Neural-network predictions for possibly hypothetical materials (not first-principles results).

Formula, Method, Remark, Ideal work of separation with unrelaxed surfaces [J m⁻²]
a-Al2O3 with a MgMo metal gate, ML-DFT-r2SCAN, a learned potential made the glass, 1.6
Y3Pt on amorphous Al2O3 with 2 O/nm² between them, ML-DFT-r2SCAN, a learned potential made the glass, 3.6
"a-Al2O3 with a BiNb metal gate, with 7 O/nm² at the interface", ML-DFT-r2SCAN, a learned potential made the glass, 1.8
"a-Al2O3 with a crystalline W3TaN4 metal gate, with 7 O/nm² at the interface", ML-DFT-r2SCAN, a learned potential made the glass, 3.4
"a-HfSiO4 with a crystalline Hf3ZrN4 metal gate, with 4.5 O/nm² at the interface", ML-DFT-r2SCAN, a learned potential made the glass, 3.7
"a-HfSiO4 with a Ru3W metal gate, with 7 O/nm² at the interface", ML-DFT-r2SCAN, a learned potential made the glass, 1.2
GaHf on amorphous HfSiO4, ML-DFT-r2SCAN, a learned potential made the glass, 1.5
a-ZrO2 with a largely disordered AlMg metal gate, ML-DFT-r2SCAN, a learned potential made the glass, 2.4
"a-HfSiO4 with a crystalline Al3Au metal gate, with 2 O/nm² at the interface", ML-DFT-r2SCAN, a learned potential made the glass, 1.6
a-SiO2 with an Y3Hf metal gate, ML-DFT-r2SCAN, a learned potential made the glass, 3.5
crystalline IrMo on amorphous ZrO2, ML-DFT-r2SCAN, a learned potential made the glass, 3.0
a-HfO2 with a LaSn metal gate, ML-DFT-r2SCAN, a learned potential made the glass, 2.5